Surrogate-model predictions

According to surrogate hybrid DFT (HSE06), a complex of a native O interstitial and an Ag-on-Hf substitution in monoclinic hafnium(IV) oxide in P2$_{1}$/c has a binding energy E$_{b}$ (Fermi energy at the conduction band edge, positive = bound) of -0.64 eV.
At the ML-estimated hybrid DFT (HSE06) level, a complex of a Be-on-Ga substitution and an Ag-on-Ga substitution in gallium monoarsenide shows a binding energy E$_{b}$ ((Ag$_{\mathrm{Ga}}$-Be$_{\mathrm{Ga}}$)$^{0}$ from Ag$_{\mathrm{Ga}}^{0}$ + Be$_{\mathrm{Ga}}^{-}$ + h⁺, positive = bound) of 0.18 eV.
According to surrogate hybrid DFT (HSE06), a complex of an In-on-Ga substitution and a Cu-on-Ga substitution in gallium mononitride (remark: shallow levels aren't counted) has an acceptor ionization energy (0/−) of 0.71 eV.
At the ML-estimated hybrid DFT (HSE06) level, As on Si's site next to Au on C's site in 4H-SiC in P63mc shows a binding energy E$_{b}$ (neutral defects, positive = bound) of 2.93 eV.
At the estimated DFT (r2SCAN) level, Fe migration by the vacancy mechanism in TaC in Fm-3m (rock-salt, on C's site, paired with a vacancy of C) shows a migration barrier of 4.01 eV.
At the estimated hybrid DFT (HSE06) level, a complex of a S-on-O substitution and a Hf-on-Zr substitution in baddeleyite (zirconium(IV) oxide) shows a binding energy E$_{b}$ (neutral defects, positive = bound) of -0.03 eV.
At the ML-hybrid DFT (HSE06) level, a complex of a Na-on-Si substitution and a Mg-on-Si substitution in β-trisilicon tetranitride (remark: shallow levels aren't counted) shows a (2−/3−) charge transition level above the VBM of 2.3 eV.
According to surrogate hybrid DFT (HSE06), a complex of a Ti-on-Zn substitution and a Ti-on-Zn substitution in zinc monoxide has a binding energy E$_{b}$ ((Ti$_{\mathrm{Zn}}$-Ti$_{\mathrm{Zn}}$)$^{4+}$ from Ti$_{\mathrm{Zn}}^{2+}$ + Ti$_{\mathrm{Zn}}^{2+}$, positive = bound) of -1.63 eV.
According to ML-predicted hybrid DFT (HSE06), a complex of antisite O on the Si sublattice and an Ag-on-Si substitution in alpha-quartz silicon(IV) oxide in P3$_{2}$21 (remark: shallow levels aren't counted) has a (2+/+) charge transition level above the VBM of 0.03 eV.
At the ML-hybrid DFT (HSE06) level, a complex of a native O interstitial and an interstitial Be atom in alpha-aluminum(III) oxide in R$\bar{3}$c (remark: shallow levels aren't counted) shows a (0/2−) charge transition level above the VBM of 7.05 eV.
At the ML-predicted hybrid DFT (HSE06) level, Mg on Ge's site next to interstitial Fe in rutile GeO2 in P42/mnm shows a binding energy E$_{b}$ (neutral defects, positive = bound) of 5.98 eV.
According to estimated DFT (r2SCAN), Cr interstitial migration in rhombohedral lanthanum aluminium oxide in R$\bar{3}$c (q = +2) has a migration barrier of 1.58 eV.
At the ML-predicted hybrid DFT (HSE06) level, a complex of a native O interstitial and a Fe-on-La substitution in A-type lanthanum sesquioxide shows a binding energy E$_{b}$ ((Fe$_{\mathrm{La}}$-O$_{\mathrm{i}}$)$^{2-}$ from Fe$_{\mathrm{La}}^{0}$ + O$_{\mathrm{i}}^{2-}$, positive = bound) of 0.66 eV.
According to surrogate hybrid DFT (HSE06), a complex of a Hf vacancy and a Na-on-Hf substitution in ordered Hf$_{0.5}$Zr$_{0.5}$O$_{2}$ in Pc (an ordered alloy) has a binding energy E$_{b}$ ((Na$_{\mathrm{Hf}}$-V$_{\mathrm{Hf}}$)$^{5-}$ from Na$_{\mathrm{Hf}}^{3-}$ + V$_{\mathrm{Hf}}^{2-}$, positive = bound) of 0.06 eV.
At the ML-estimated hybrid DFT (HSE06) level, a complex of a La-on-Al substitution and an As-on-N substitution in aluminium nitride shows a binding energy E$_{b}$ ((As$_{\mathrm{N}}$-La$_{\mathrm{Al}}$)$^{3+}$ from As$_{\mathrm{N}}^{2+}$ + La$_{\mathrm{Al}}^{+}$, positive = bound) of 1.16 eV.
According to surrogate hybrid DFT (HSE06), a complex of a N-on-As substitution and an In-on-Al substitution in aluminium arsenide has a binding energy E$_{b}$ (neutral defects, positive = bound) of 0.3 eV.